Estimates, from a fitted model

Each compound, then its ML-estimated average volume per atom [Å³]
Nd8Ni4Br7 | 26.7
K3TaHSeF7 | 17.28
Na2SiCl6 | 24.6
SrLaRuNiS6 | 20.1
monoclinic Cs10Ge2Se9 (P2_1/c) | 40.2
In4SnO4 | 18.47
Na4NiWO6 | 11.36
monoclinic HC5ClN3SeF (P2_1/c) | 14.38
KRbO | 22.8
RbNaSe | 30.8
AlNiCCl4O | 23.4
Ba2SmGdSe5 | 30.2
Ba2Zr6BiCl17 | 26.7
K8BaFe2H20O17 | 11.79
K3LaH8O7 | 11.81
Eu2CuTe2N2O14 | 13.53